Learned estimates of DFT results for possibly hypothetical materials (not first-principles results)

| formula | space group | case | theory | remark | result |
|---|---|---|---|---|---|
| FeRhO3 | P63/mmc, No. 194 | at T = 300 K | ML-r²SCAN+U | - | phonon thermal conductivity of the isotopically pure crystal 43 W m-1 K-1 |
| Ni2P | Pnma, No. 62 | vacancy-mediated nickel self-diffusion, path: the easiest | ML-r²SCAN on a learned potential's paths | - | migration energy 0.93 eV |
| Sc5SbSe5 | C2/m, No. 12 | - | ML-r²SCAN+D4 | - | estimated band gap 0.00 eV |
| fcc Cu | - | dilute Ru dopant | ML-r²SCAN | - | solution enthalpy referenced to the pure solute element 1.06 eV |
| NbAs4O8F | P4mm, No. 99 | - | ML-HSE06 | - | electronic part of the relative permittivity (ε_el) 3.27 |
| Ca2Sc2O5 | Ima2 | Ca migration by the vacancy mechanism, charge: 2, path: the easiest | ML-HSE06 on a learned potential's paths | - | migration energy 1.38 eV |
| trirutile ZnSb2O6(101)/trigonal SrSb2O6(11-20) interface | - | - | ML-r²SCAN+rVV10 with HSE06 band edges | - | valence band offset ΔE_v (positive if lower in SrSb2O6) 0.60 eV |
| melt-quenched amorphous Co0.76Mg0.1B0.14 | - | - | ML-r²SCAN | a learned potential made the glass | formation energy per atom (E_form) 0.05 eV atom⁻¹ |
| KAgTe | Pnma | interstitial Ag | ML-r²SCAN+rVV10 with HSE06 band edges | further charges may be stable | E(0/+) - E_VBM 1.45 eV |
| A-type Dy2O3 | - | zirconium incorporated on the dysprosium sublattice, at the defect's most favorable μ limit | ML-r²SCAN with HSE06 band edges | further charges may be stable | formation energy with the Fermi level at midgap -0.71 eV |
| ScTi3 | Pmmn, No. 59 | - | ML-r²SCAN | - | plasma energy 2.59 eV |
| In0.5Al0.3125Ga0.1875P/GaAs0.75P0.25 heterojunction, (001) orientation, at the in-plane lattice constant of Al0.4375Ga0.5625As | - | - | ML-HSE06 + SOC | this method failed a lab check | valence band offset ΔE_v (positive if lower in GaAs0.75P0.25) -0.59 eV |